Estimated by a model fitted to DFT

[surrogate HSE06] monoclinic HfO2, W on Hf's site next to interstitial Cu: binding energy (attraction positive) for W_Hf(0) + Cu_i(+1) → W_Hf–Cu_i(+1) = 0.39 eV
[ML-predicted HSE06] 4H-SiC, Al replacing a C atom next to an extra, interstitial O atom: complex binding energy with E_F at mid-gap = 1.1 eV
[ML-predicted HSE06] wurtzite AlN, Zr atom occupying an Al site beside Nb replacing an Al atom: binding energy in the neutral charge state = 1.05 eV
[ML-estimated HSE06] Hf0.5Zr0.5O2 in hafnia's polar orthorhombic form, with Hf and Zr in alternate (001) planes, nearest-neighbor pair of a tellurium atom occupying an oxygen site and copper on the hafnium site (remark: shallow levels aren't counted): +1/0 level, VBM-referenced = 2.32 eV
[ML-HSE06] hexagonal GaN, carbon in place of one nitrogen atom beside silver replacing a gallium atom: neutral binding energy = 1.14 eV